Learned estimates of DFT results for known or invented materials:

| Compound | Symmetry | Theory | Result |
|---|---|---|---|
| C14H28Li4O20 | P-1 | ML-r2SCAN + spin-orbit coupling | spin-splitting coefficient α for conduction electrons 0.0000 eV Å |
| Bi (0001)/ZnGa2O4 (001) | - | ML-r2SCAN+rVV10 | vertical distance across the interface 2.22 Å |